Estimates, from a fitted model

# ML-estimated refraction index; ML-estimated thermal conductivity λ [W/m·K]
Ba0.552Cd0.2321Ca0.041Sr0.175F2 | 1.50, 1.3
GaSb0.22As0.78 | 3.59, 12
ReF4 | 1.69, 2.7
SmB(TaO4)2 | 2.08, 2.3
cubic (NH4)2PtF6 (No. 225) | 1.53, 1.6
Rb3TlI6Pb | 2.08, 0.28
Ca0.2914Mn0.0186Sr0.38Ba0.31F2 | 1.45, 2.0
LiPr(TeO4)2 | 1.90, 2.6